Compound; Space group; Case; Functional; E_mig [eV]
La4NSe2Te; Cmcm; vacancy-mediated N self-diffusion, path: the easiest; ML-r2SCAN on a learned potential's paths; 2.06